ML-r2SCAN meta-GGA predicts that WHfSb (P4/mmm) has an estimated band gap of 0.00 eV.
ML-r²SCAN with HSE06 band edges gives Na on Mg's site in Mg2NbN3 (C2/c) (in the growth that favours it most) (remark: further charges may be stable) a formation energy with Fermi level in mid gap of 1.28 eV.
ML-r²SCAN+rVV10 predicts that Sn4Ca3S7 (P-1) has an estimated band gap of 1.10 eV.
ML-r2SCAN meta-GGA predicts that Hf3V3O2 (R32) has a bulk modulus of 172 GPa.
ML-r2SCAN meta-GGA predicts that Al6YLaTe12 (P3) has an estimated band gap of 1.93 eV.
ML-r²SCAN+U predicts that TiGaP4O12 (C2) has an estimated band gap of 2.33 eV.
ML-r2SCAN meta-GGA predicts that crystalline LaN on top of a-ZrO2, interfacial oxygen 4.5 nm⁻² (remark: a learned potential made the glass; this method failed a lab check) has an effective work function of 3.80 eV.
ML-RPBE gives a (110)-oriented surface of AuZr2Mg (P4mm) an adsorption energy of C by RPBE of 0.85 eV.